Values estimated by a neural network for materials that may not exist (not simulated directly)

Au(111) on SrMoO4(112) (scheelite structure) was studied in ML-r²SCAN+rVV10 with HSE06 band edges, where its electron barrier equals 1.89 eV.
the Pb (111)–Zr-terminated SrZrO3 (101) interface was studied in ML-r²SCAN+rVV10 with HSE06 band edges, where its electron barrier equals 1.97 eV.
the Cr (110)–ZnF2 (100) interface was studied in ML-r²SCAN+rVV10 with HSE06 band edges, where its electron barrier equals 1.39 eV.
the Pd (001)–LiCl (110) interface was studied in ML-r²SCAN+rVV10 with HSE06 band edges, where its electron barrier equals 4.14 eV.
TiN(001) on KTaO3(110) (cubic perovskite structure) was studied in ML-r²SCAN+rVV10 with HSE06 band edges, where its electron barrier equals -0.65 eV.
Within ML-r²SCAN+rVV10 with HSE06 band edges, the Ir (001)–AlF3 (10−10) interface is found to have an electron barrier of 3.37 eV.
the Ti (0001)–Sc2O3 (110) interface was studied in ML-r²SCAN+rVV10 with HSE06 band edges, where its electron barrier equals 1.14 eV.
Within ML-r²SCAN+rVV10 with HSE06 band edges, Rh(001) on MgF2(110) (rutile structure) is found to have an electron barrier of 3.33 eV.
Within ML-r²SCAN+rVV10 with HSE06 band edges, the Pt (111)–LaInO3 (001) interface is found to have an electron barrier of 2.18 eV.
the Ir (001)–Sc2Si2O7 (110) interface was studied in ML-r²SCAN+rVV10 with HSE06 band edges, where its electron barrier equals 2.47 eV.
Within ML-r²SCAN+rVV10 with HSE06 band edges, the Sn (100)–TiO2-terminated BaTiO3 (001) interface is found to have an electron barrier of -0.04 eV.
the Co (0001)–rutile-type TiO2 (101) interface was studied in ML-r²SCAN+rVV10 with HSE06 band edges, where its electron barrier equals 0.54 eV.
Within ML-r²SCAN+rVV10 with HSE06 band edges, the TiAl (101)–LaInO3 (100) interface is found to have an electron barrier of 0.66 eV.
the Au (111)–Mg-terminated KMgF3 (001) interface was studied in ML-r²SCAN+rVV10 with HSE06 band edges, where its electron barrier equals 5.48 eV.
the Ba (110)–LiYF4 (101) interface was studied in ML-r²SCAN+rVV10 with HSE06 band edges, where its electron barrier equals 1.84 eV.
Within ML-r²SCAN+rVV10 with HSE06 band edges, the Au (111)–LiNbO3 (11−20) interface is found to have an electron barrier of 1.26 eV.
the Cd (0001)–Y2SiO5 (−111) interface was studied in ML-r²SCAN+rVV10 with HSE06 band edges, where its electron barrier equals 2.81 eV.
Within ML-r²SCAN+rVV10 with HSE06 band edges, the Sn (100)–MgGa2O4 (001) interface is found to have an electron barrier of 1.48 eV.
Ga(010) on MgGa2O4(001) (spinel structure) was studied in ML-r²SCAN+rVV10 with HSE06 band edges, where its electron barrier equals 1.66 eV.
Within ML-r²SCAN+rVV10 with HSE06 band edges, the La (111)–quartz-type GeO2 (0001) interface is found to have an electron barrier of 0.52 eV.
the Rh (001)–PbWO4 (101) interface was studied in ML-r²SCAN+rVV10 with HSE06 band edges, where its electron barrier equals 2.18 eV.
the Pb (001)–BaF2 (110) interface was studied in ML-r²SCAN+rVV10 with HSE06 band edges, where its electron barrier equals 4.00 eV.
Within ML-r²SCAN+rVV10 with HSE06 band edges, CuAu(101) on Al-ended LiAlO2(101) (γ-LiAlO2 structure) is found to have an electron barrier of 3.50 eV.
Within ML-r²SCAN+rVV10 with HSE06 band edges, Ru(0001) on La-ended La2SiO5(010) (X1 oxyorthosilicate structure) is found to have an electron barrier of 2.50 eV.